SrTl2FeF8 (P2/m) / ML-r2SCAN+U / predicted band gap: 0.83 eV
BaSnSiO₅ (C2/c, no. 15) / ML-r2SCAN / mean electron effective mass: 0.43 m_e
interface between amorphous Ho₀.₇Si₀.₃O₁.₆₅ and gallium antimonide / ML-r2SCAN with hybrid band edges (remark: a learned potential made the glass; this method failed a lab check; 4f levels left out) / electron barrier: 2.64 eV
Pb in Pd at 600 K / ML-r2SCAN / free energy of segregation to grain boundaries: -0.34 eV